Values estimated by a neural network for materials that may not exist:

Formula & Space group & System & Method & Diffusion barrier [eV] \\
\hline
LaSb3Te6 & R-3m & La diffusing interstitially, ion charge: 3, path: the easiest & ML-r²SCAN+rVV10 on a learned potential's paths & 1.0 \\